Output of a DFT surrogate for real and hypothetical materials (not calculations).

ML-r2SCAN+rVV10 gives Na2SrNpCl8 (P2/m) an estimated electronic band gap of 1.55 eV.
ML-r2SCAN+rVV10 gives TlO (I4/mcm) a lattice contribution to the thermal conductivity at room temperature (directional average, single isotope per element, r2SCAN + BTE) of 2.57 W/(m·K).
ML-r2SCAN+rVV10 predicts that Se$_{38}$Si$_{11}$Te$_{51}$ glass (remark: a learned potential made the glass) has a gravimetric density of 4.83 g cm⁻³.
ML-HSE06 + SOC predicts that a Zn$_x$Cd$_{1-x}$S (x = 0.5)/Si$_{1-x}$Ge$_x$ (x = 0.15625) heterostructure, pseudomorphic on GaP(001) (remark: this method failed a lab check) has a valence-band edge of the first layer above that of the second layer of -1.33 eV.
ML-HSE06 predicts that an interstitial H atom (H$_{i}$) in Nb$_2$SrS$_4$ (Pbcm) (remark: further charges may be stable) has a (0/1+) donor level above the valence band of 0.59 eV.
ML-r2SCAN with HSE06's shift gives amorphous La47Al40Se13 oxynitride with 5% N (remark: a learned potential made the glass; this method failed a lab check) an estimated band gap energy by the Tauc method of 4.58 eV.
ML-r2SCAN predicts that the PtMgLa$_3$ (010) surface (C2/m) has an E$_{vac}$ − E$_F$ of 2.89 eV.
ML-r2SCAN gives the Ta$_4$ZrHf (110) surface (F-43m) a surface energy σ of 2.29 J m-2.
ML-HSE06 predicts that interstitial N (N$_{i}$) in WAl$_2$N$_4$ (Pc) (remark: further charges may be stable) has a (1-/0) acceptor level above the valence band of 2.39 eV.
ML-r2SCAN with HSE06 band edges gives interstitial Al (Al$_{i}$) in Al$_4$CaS$_7$ (Pmn2$_1$) (remark: further charges may be stable) a (1-/0) acceptor level above the valence band of 3.60 eV.
ML-r2SCAN gives In$_2$O$_3$-Ga$_2$O$_3$-ZnO-La$_2$O$_3$ glass (31.9 mol% Ga$_2$O$_3$, 23 mol% ZnO and 8 mol% La$_2$O$_3$, balance In$_2$O$_3$) (remark: a learned potential made the glass) a DC dielectric constant of 15.1.
ML-r2SCAN gives Sn$_4$InMg$_2$Y$_5$Sr (Pmmm) a ħω_p of 2.31 eV.